Output of a DFT surrogate for real and hypothetical materials.

Formula; Space group; System; Method; Surface energy [J/m2]
In4As3 (3 3 2); I-43d, #220; -; ML-DFT (r2SCAN); 0.36
LuZn2Co; R-3m; (01-15) surface; ML-DFT (r2SCAN); 1.44
CrCo2Ni; P4/mmm; (110) surface; ML-DFT (r2SCAN); 2.59
Ba2P7Br; P21/m; (001) surface; ML-DFT (r2SCAN); 0.27
Zr5TiN6 (0001); P-3m1, #164; -; ML-DFT (r2SCAN); 2.74
Y16VRh15; Fm-3m; (111) surface; ML-DFT (r2SCAN); 1.42
Nb5C3 (3 1 0); I4/mcm, #140; -; ML-DFT (r2SCAN); 2.74
V4Ir2N (3 3 1); Fd-3m, #227; -; ML-DFT (r2SCAN); 2.90
Y2CoO4 (1 1 2); I4/mmm, #139; -; ML-DFT (r2SCAN); 0.98
Re7FeB16 (1 0 1); P4mm, #99; -; ML-DFT (r2SCAN); 3.16
KBaGa2Te3 (0 1 0); P2/m, #10; -; ML-r²SCAN+rVV10; 0.38
ordered K0.5Rb0.5La4AlTe4 (0 1 0); P-1, #2; -; ML-r²SCAN+rVV10; 0.51